Estimates for ideal, clean interfaces

crystal; method; remark; result
hexagonal chromium aluminum carbide (10-10) grown on L12 ThRh3(110); ML-predicted r²SCAN+rVV10; -; ideal work of separation (W_sep) 3.2 J/m2
cubic TiW(110) [bcc (110)] grown on orthorhombic potassium peroxide (010); ML-predicted r²SCAN+rVV10; this method failed a lab check: work of separation; ideal work of separation (W_sep) 0.9 J/m2
orthorhombic AuSn4(110) grown on body-centered tetragonal indium(001); ML-predicted r²SCAN+rVV10; -; ideal work of separation (W_sep) 0.9 J/m2
cubic LaZn(100) grown on tetragonal lanthanum copper oxyselenide (100); ML-predicted r²SCAN+rVV10; this method failed a lab check: work of separation; ideal work of separation (W_sep) 1.9 J/m2
tantalum(110)/corundum-structured indium oxide (11−20); ML-predicted r²SCAN+rVV10; this method failed a lab check: a work of adhesion's change between two substrates; separation work 3.8 J/m2
Fm-3m PrH2(111) on Im-3m W(110); ML-predicted r²SCAN+rVV10; -; ideal work of separation (W_sep) 2.7 J/m2
Fm-3m Al(111) on R-3m BaGeF6(11-20); ML-predicted r²SCAN+rVV10; this method failed a lab check: work of separation; ideal work of separation (W_sep) 0.3 J/m2
monoclinic SrGa4O7(001) grown on cubic sodium sulfide (110); ML-predicted r²SCAN+rVV10; -; ideal work of separation (W_sep) 1.5 J/m2
hexagonal tungsten carbide (10-10) grown on cubic scandium dodecaboride (110); ML-predicted r²SCAN+rVV10; -; ideal work of separation (W_sep) 4.3 J/m2
calcium(001)/lithium fluoride (110); ML-predicted r²SCAN+rVV10; this method failed a lab check: a work of adhesion's change between two substrates; separation work 0.6 J/m2
orthorhombic Pd3S(111) grown on rhombohedral bismuth telluride (0001); ML-predicted r²SCAN+rVV10; this method failed a lab check: work of separation; ideal work of separation (W_sep) 1.4 J/m2
tetragonal Hf5Te4(110) grown on tetragonal copper dialuminide (101); ML-predicted r²SCAN+rVV10; -; ideal work of separation (W_sep) 1.2 J/m2